Surrogate-model predictions

Fm-3m Cu(110) on Fm-3m Pb(100) by estimated r2SCAN+rVV10 → interface separation energy 1.98 J m⁻²
Pm-3m Ni3Ge(111) on P-3m1 SrMg2Bi2(10-11) by estimated r2SCAN+rVV10 (remark: this method failed a lab check: work of separation) → interface separation energy 1.46 J m⁻²
Pm-3m TmIn3(100) on Im-3m Ir3Ge7(110) by estimated r2SCAN+rVV10 → interface separation energy 2.38 J m⁻²
P6_3/mmc InGaO3(10-12) on P4_2/mnm NiF2(100) by estimated r2SCAN+rVV10 → interface separation energy 0.83 J m⁻²
V(110) on PbWO4(001) (scheelite structure) by estimated r2SCAN+rVV10 (remark: this method failed a lab check: a work of adhesion's change between two substrates) → work of interfacial separation per unit area 2.58 J m⁻²
F-43m BeSe(110) on Fm-3m BaF2(110) by estimated r2SCAN+rVV10 → interface separation energy 0.28 J m⁻²
Cmc2_1 K2Se3(110) on P-3m1 ZrS2(0001) by estimated r2SCAN+rVV10 → interface separation energy 0.31 J m⁻²
Cmce Ba2PdF6(100) on Imma Zn2SnO4(001) [spinel (100)] by estimated r2SCAN+rVV10 → interface separation energy 1.14 J m⁻²
Pnma IrGe(011) on Fm-3m Rh(111) by estimated r2SCAN+rVV10 → interface separation energy 3.4 J m⁻²
Fm-3m Co2MnGa(100) on Pca2_1 Bi2MoO6(110) by estimated r2SCAN+rVV10 (remark: this method failed a lab check: work of separation) → interface separation energy 1.91 J m⁻²
Cmcm TlI(010) on P41212 TeO2(100) by estimated r2SCAN+rVV10 → interface separation energy 0.35 J m⁻²
Fm-3m ThGe(100) on R-3c Ga2O3(10-11) by estimated r2SCAN+rVV10 (remark: this method failed a lab check: work of separation) → interface separation energy 2.44 J m⁻²
C2/c BiO2(111) on Cmc21 K2Se3(110) by estimated r2SCAN+rVV10 → interface separation energy 0.7 J m⁻²
R-3m RbTbS2(10-14) on I-42d ZnSnSb2(110) by estimated r2SCAN+rVV10 → interface separation energy 0.46 J m⁻²
Cmcm YSi(010) on C2/c CaGa4O7(20-1) by estimated r2SCAN+rVV10 (remark: this method failed a lab check: work of separation) → interface separation energy 2.38 J m⁻²
I4/mcm Zr2Si(001) on I-42d AgAlTe2(101) by estimated r2SCAN+rVV10 (remark: this method failed a lab check: work of separation) → interface separation energy 2.16 J m⁻²
P-3m1 CaMg2N2(10-11) on Immm K2PtS2(001) by estimated r2SCAN+rVV10 → interface separation energy 0.63 J m⁻²
Fm-3m NbN(100) on Fm-3m Ni(100) by estimated r2SCAN+rVV10 → interface separation energy 2.88 J m⁻²
Fm-3m Rh2P(111) on I4/mcm Ta2Si(211) by estimated r2SCAN+rVV10 → interface separation energy 3.64 J m⁻²
P42/n Hf3Ge(110) on P63mc GaN(11-20) by estimated r2SCAN+rVV10 (remark: this method failed a lab check: work of separation) → interface separation energy 3.85 J m⁻²
Pm-3m HfIr3(111) on Fm-3m Rb2Se(111) by estimated r2SCAN+rVV10 (remark: this method failed a lab check: work of separation) → interface separation energy 1.01 J m⁻²
Fd-3m LaNi2(110) on Fd-3m MgCu2(110) by estimated r2SCAN+rVV10 → interface separation energy 3.1 J m⁻²
P-6m2 WN(10-10) on I-42d MgGeP2(101) by estimated r2SCAN+rVV10 (remark: this method failed a lab check: work of separation) → interface separation energy 1.01 J m⁻²
P63/mcm Y5Ge3(10-10) on P6/mmm MgB2(10-11) by estimated r2SCAN+rVV10 → interface separation energy 2.75 J m⁻²